Surrogate-model predictions

Q: What does estimated r2SCAN+rVV10 give for cubic ZrMo2(110)/cubic ScB12(100)?
A: The work of separation W_sep is 5.1 J/m2.